At the ML-r²SCAN+U level, Y2Co7NiAu6O24 (Cm, No. 8) shows a bandgap pressure coefficient αP of 3 meV/GPa.
According to ML-r²SCAN, the rubidium palladium oxide Rb2Pd3O4 (Fddd, No. 70) has a bandgap pressure coefficient αP of 26 meV/GPa.
At the ML-r²SCAN+rVV10 level, the silver iron scandium telluride Ag2FeScTe4 (I-4, No. 82) shows a bandgap pressure coefficient αP of -24 meV/GPa.
According to ML-r²SCAN+rVV10, C10H12CaO8 (C2/c) has a bandgap pressure coefficient αP of -77 meV/GPa.
At the ML-r²SCAN+rVV10 level, BeCl2 (P-4m2) shows a bandgap pressure coefficient αP of -123 meV/GPa.
According to ML-r²SCAN+U, Pb5MnO6 (C2/m) has a bandgap pressure coefficient αP of -49 meV/GPa.
According to ML-r²SCAN, BaSbVO6 (P312, No. 149) has a bandgap pressure coefficient αP of 5 meV/GPa.
According to ML-r²SCAN, La2Ag2O2SeS (P4mm, No. 99) has a bandgap pressure coefficient αP of 28 meV/GPa.
At the ML-r²SCAN level, NaLiAl2P2S8 (Fdd2, No. 43) shows a bandgap pressure coefficient αP of -9 meV/GPa.
According to ML-r²SCAN+rVV10, In2SiTe (I-42d) has a bandgap pressure coefficient αP of 117 meV/GPa.
According to ML-r²SCAN, the gallium cadmium molybdenum sulfide GaCdMo3S8 (R3m, No. 160) has a bandgap pressure coefficient αP of -13 meV/GPa.
At the ML-r²SCAN level, the praseodymium magnesium phosphide PrMg2P6 (Cc, No. 9) (remark: 4f levels left out) shows a bandgap pressure coefficient αP of -15 meV/GPa.